| crystal | symmetry | theory | highest plasma frequency ωp in any direction [eV] |
|---|---|---|---|
| ordered Sc3In0.5Al1.5 | P21/m | ML-DFT-r2SCAN | 1.9 |
| SrPd2HfP | I4/mmm | ML-DFT-r2SCAN | 3.8 |